ML estimates for known or invented materials (not simulated directly)

When amorphous Ti83Si17 oxide is calculated with ML-r²SCAN+rVV10 (remark: a learned potential made the glass), the mass per unit volume is 3.58 g/cm3.

We ran ML-r²SCAN+rVV10 on amorphous 62.1SnO2–28.3Bi2O3–8.3Ga2O3–1.4In2O3 (mol%) (remark: a learned potential made the glass) and found that its energy of formation from the elements is -1.66 eV atom⁻¹.

We ran ML-r²SCAN on RbSbCl4 in Cmmm and found that its isotopically pure average lattice thermal conductivity at room temperature (r2SCAN, BTE) is 0.54 W/mK.

When crystalline Ta3YN4/a-HfO2 is calculated with ML-r²SCAN (remark: a learned potential made the glass), the unrelaxed work of separation is 1.83 J/m2.

When a dilute Si dopant in Ag in No. 194 is calculated with ML-r²SCAN, the solution energy relative to the elemental solute is 0.79 eV.

When the (001) surface of LaLu5Ge5Pd2 in P4/mmm is calculated with an ML model of the study of adsorption in HSE06+D4 (starting from r²SCAN's structures), the ΔE_ads of S (HSE06-D4) is -2.31 eV.

When SrSn0.25Ti0.75O3/Sr0.5Pb0.5TiO3 on NaTa0.25Nb0.75O3(001) is calculated with an ML model of a dielectric-dependent hybrid + SOC (remark: this method failed a lab check), the conduction band offset E_c(Sr0.5Pb0.5TiO3) − E_c(SrSn0.25Ti0.75O3) is -0.08 eV.

We ran ML-r²SCAN+rVV10 with HSE06 band edges on the point defect F(O) in KAl6O2N5 in No. 115 (at the chemical potential limit most favorable to the defect) (remark: further charges may be stable) and found that its formation energy with the Fermi level at midgap is 0.34 eV.

When NdGaO3 in No. 194 is calculated with ML-r²SCAN, the incompressibility is 175 GPa.

When HfRhCu2 in No. 63 is calculated with ML-r²SCAN, the plasma frequency ω_p is 4.18 eV.

We ran ML-r²SCAN+rVV10 on amorphous 65.8TiO2–20.1B2O3–14.1Ta2O5 (mol%) (remark: a learned potential made the glass) and found that its mass per unit volume is 4.46 g/cm3.

We ran ML-HSE06 on interstitial O in Ba8Sm2Al10Rh12O45 in P-1 (remark: further charges may be stable; 4f levels left out) and found that its (0/-1) acceptor level above the valence band is 1.25 eV.

We ran ML-r²SCAN on Nb21V3Ni8 in P4/mmm and found that its predicted energy gap is 0.00 eV.

When TmGe5Au2 in No. 119 is calculated with ML-r²SCAN, the formation energy per atom is -0.18 eV atom⁻¹.

When Y2CrSiS8 in No. 161 is calculated with ML-r²SCAN, the predicted energy gap is 0.26 eV.

When AgInZr4Se8 in No. 216 is calculated with ML-r²SCAN+U (remark: without LO-TO splitting), the top zone-centre optical mode is 241 cm-1.

When BiCu2F8 in I222 (at 300 K) is calculated with ML-r²SCAN+U, the κ_L (isotopically pure) is 1.22 W/mK.

We ran ML-r²SCAN on Er2CuSi3 in No. 70 and found that its formation energy per atom is -0.77 eV atom⁻¹.

We ran ML-r²SCAN with HSE06 band edges on the point defect V(O) in SrGaTaO5 in No. 15 (at the chemical potential limit most favorable to the defect) (remark: further charges may be stable) and found that its formation energy with the Fermi level at midgap is 0.34 eV.

When CaTiO3/KTa0.75Nb0.25O3 on Na0.5Ag0.5NbO3(001) is calculated with an ML model of a dielectric-dependent hybrid + SOC (remark: this method failed a lab check), the valence band offset E_v(CaTiO3) − E_v(KTa0.75Nb0.25O3) is 0.23 eV.

We ran ML-r²SCAN+rVV10 on CoNiSe4 (2L) (remark: this method failed a lab check) and found that its W_sep is 0.686 J/m2.

When the point defect V(S)^{0} in Sc5Ta4Cr3S11 in No. 44 (sulfur chemical potential at its upper limit) is calculated with ML-r²SCAN, the E_f is 3.85 eV.

We ran ML-r²SCAN on the point defect V(C)^{0} in Hf6C4As in No. 63 (carbon chemical potential at its upper limit) and found that its E_f is 2.57 eV.

When the SrZrxGe1−xO3 (x = 0.25)/K0.5Ag0.5Nb0.75Sb0.25O3 interface (substrate: NaNbO3(001)) is calculated with an ML model of a dielectric-dependent hybrid + SOC (remark: this method failed a lab check), the conduction band offset E_c(K0.5Ag0.5Nb0.75Sb0.25O3) − E_c(SrZr0.25Ge0.75O3) is -1.74 eV.